Machine-learning estimates, not calculations

| crystal | symmetry | system | functional | result |
|---|---|---|---|---|
| zinc-blende ZnS | - | +1 state of F_S–V_S pair | estimated r2SCAN | rate-limiting migration barrier 2.54 eV |
| ZnSe | F-43m | Nb_Zn + V_Zn complex carrying total charge +1, zinc-blende | ML-predicted r2SCAN | diffusion barrier 1.76 eV |